Task: estimate the ML-r²SCAN+rVV10 result for AgCeAuSe3 (space group Cmcm, orthorhombic).
Answer: predicted least direct gap 0.6 eV

Q: What does ML-PBE0 give for Au2MgZr3F20 (space group P1)?
A: The predicted least direct gap is 5.1 eV.